Calculated results with some random noise added

- cubic Y2O3, complex of a single Ca atom replacing Y and Al occupying one Y site at nearest-neighbour separation: approximate HSE06 fixed-charge binding energy for Al_Y(+1) + Ca_Y(-1) → Al_Y–Ca_Y(0) 0.52 eV
- monoclinic HfO2 (P21/c), Si in place of one Hf atom next to substitutional Si on the Hf sublattice: approximate HSE06 (remark: some electrons of Si_Hf–Si_Hf(-4) may be the host's own; Si_Hf–Si_Hf(-4) may not be converged) thermodynamic charge transition level (-2/-4) from the valence band 5.13 eV
- ZnS, Be_Zn–V_Zn pair, q = -2, zinc-blende: approximate HSE06 hopping barrier for long-range diffusion (in all three dimensions) 1.8 eV
- BN (F-43m), B vacancy paired with the N vacancy: approximate HSE06 (remark: v_N can rearrange into a lower defect) binding energy with pair and constituents neutral 4.99 eV
- 4H-SiC (P63mc), As on Si's site next to vanadium (V, which isn't a vacancy) on Si's site: approximate HSE06 pairing energy ((As_Si–vanadium_Si)^{•} formed from As_Si^{•} + vanadium_Si^{×}, positive means attraction) 0.25 eV
- anatase TiO2, single Mg atom replacing Ti and one Nb atom in place of a host Ti atom on neighbouring sites: approximate HSE06 binding energy with the Fermi level at the conduction band's bottom -0.07 eV
- rutile SnO2, Sn vacancy beside Ta replacing a Sn atom: approximate HSE06 (remark: Ta_Sn–v_Sn(+2) can rearrange into a lower defect; the host may rearrange around Ta_Sn–v_Sn(+2); a lower state of Ta_Sn–v_Sn(+2) may be missing; Ta_Sn–v_Sn can rearrange into a lower defect; v_Sn(0) can rearrange into a lower defect; the host may rearrange around v_Sn(0); v_Sn can rearrange into a lower defect) binding energy (positive if they attract) (Ta_Sn(+1) + v_Sn(0) + h⁺ → Ta_Sn–v_Sn(+2)) 3.05 eV
- Al2O3 (C2/m), Sn migration by the interstitial mechanism, θ-phase, charge 0: approximate r2SCAN activation energy for migration (along [0 1 0]) 0.63 eV
- diamond cubic Si, vacancy on the silicon site next to an oxygen interstitial: approximate HSE06 (remark: the host may rearrange around v_Si(-2)) binding energy with the Fermi level at the conduction band's bottom 1.23 eV
- bixbyite In2O3 (Ia-3), nitrogen atom occupying an oxygen site next to tin on the indium site: approximate HSE06 +1/0 level, VBM-referenced 1.28 eV
- wurtzite AlN, Hf on Al's site next to Ti on Al's site: approximate HSE06 energy released by the reaction Hf_Al(+1) + Ti_Al(0) → Hf_Al–Ti_Al(+1) 0.27 eV
- zinc-blende GaP (F-43m), N substituting for P paired with Te substituting for P: approximate HSE06 charge-neutral pair binding energy -0.05 eV
- bixbyite Sc2O3, V_O-H_i complex: approximate HSE06 (remark: the atom fills the vacancy) binding energy for v_O(+2) + H_i(-1) → v_O–H_i(+1) 3.28 eV
- tetragonal SrTiO3, Sc replacing a Ti atom beside substitutional Na on the Sr sublattice: approximate HSE06 (remark: sensitive to the host's soft mode; the perfect host can distort, which the reference lacks; the host may rearrange around Na_Sr–Sc_Ti(0)) 0/-2 charge-state transition energy above the VBM 1.68 eV
- MgO (Fm-3m), complex of Li at a site normally held by Mg and one Li atom in place of a host Mg atom at nearest-neighbour separation: approximate HSE06 transition level above valence band (-1/-2) 0.78 eV
- zircon, ZrSiO4, Be atom at an interstitial site with charge +2: approximate HSE06 migration barrier (along [0 0 1]) 0.49 eV
- zinc-blende GaAs, Mg_Ga + V_Ga complex in the -4 charge state: approximate r2SCAN (remark: The guest and the vacancy have formal charges of one sign, so they may repel, and be kept together only by the definition; In r2SCAN a form with the empty site further from the guest, or the host further rearranged, lies up to 0.2 eV below the lowest compact form; The r2SCAN search in 216 sites also met a path whose top is at only about 1.8 eV) activation energy for migration (in all three dimensions) 1.97 eV
- zinc-blende SiGe, P at a site normally held by Ge next to B occupying one Ge site, an ordered alloy: approximate HSE06 binding energy (positive if they attract) (Fermi level at the conduction band's bottom) 0.54 eV
- hexagonal GaN, Si occupying one Ga site directly beside P at a site normally held by N: approximate HSE06 binding energy (positive if they attract) (Fermi level at mid-gap) -0.25 eV
- TaN, substitutional P on the N sublattice diffusing with a N vacancy, WC-type: approximate r2SCAN migration barrier (within the (0 0 1) plane) 5.14 eV
- crystalline InGaZnO4, with Ga and Zn ordered in rows, Sn on In's site next to a vacancy of O: approximate HSE06 binding energy when E_F lies at the conduction band's bottom -0.31 eV
- zircon-type HfSiO4, Al at a Si site next to a F atom occupying an O site: approximate HSE06 ε(+1/0) above the valence band maximum 0.38 eV
- Si3N4, interstitial Zr with charge +2, β-phase, unpaired electrons: 2: approximate r2SCAN diffusion barrier (along [0 0 1]) 0.87 eV
- beta-Ga2O3, Ti on Ga's site next to a vacancy of O: approximate HSE06 association energy for Ti_Ga(0) + v_O(0) → Ti_Ga–v_O(0) -0.6 eV